We note that CaSr2Sb2 has an ML-estimated Debye temperature θ_D of 198 K.
The ML-estimated Debye temperature θ_D of GaNb5P is on the order of 429 K.
Sb2S0.9O2.1 is characterized by a room-temperature ML-estimated band gap of 3.5 electron volts.
Short answer: ML-estimated energy gap of Cu0.04Ag0.96Bi2I7 is 1.8 eV.
Re: ML-estimated Debye temperature θ_D of Os2Dy (#194)
It's 290 K.
For comparison, BaNb0.85Sb0.15O2N has an ML-estimated bandgap of 2.5 eV.
The ML-estimated bandgap shown by HgNiSiSe4 is 1.7 electron-volts.
Nominal ML-estimated electron effective mass of In5LiS8: 0.269 m₀